ScCo<sub>7</sub>Si<sub>7</sub> [Ibam, #72]
functional: ML-DFT (r2SCAN)
ρ(300 K): 45 micro-ohm cm

TlGaSe<sub>3</sub> [Cc, #9]
functional: ML-r2SCAN+rVV10
electron effective mass: 0.3 m_0

K2TiSi6O15 [P21], N on O's site
functional: ML-hybrid DFT (HSE06)
remark: further charges may be stable
charge-state transition level (+/0) referenced to the VBM: 0.8 eV

IrSn(ZrO<sub>4</sub>)<sub>2</sub> [C2/m, #12]
functional: ML-r2SCAN+U
estimated band gap E<sub>g</sub>: 0.4 eV

SrMgSi [P4/nmm]
functional: ML-r2SCAN, quasi-harmonic to first order
r²SCAN orientation-averaged coefficient of linear thermal expansion at room temperature: 15 ×10⁻⁶ K⁻¹

Pd8ZnIn2 [C2/m]
functional: ML-DFT (r2SCAN)
bulk elastic modulus: 157 GPa

non-crystalline Sc<sub>37.9</sub>Si<sub>4.7</sub>O<sub>39.6</sub>N<sub>17.8</sub>
functional: ML-r2SCAN+rVV10
remark: a learned potential made the glass
volumetric mass density: 3.7 g/cm^3

SrMn2O4(O2)2 [Fddd]
functional: ML-DFT (r2SCAN)
formation enthalpy: -1.6 eV/atom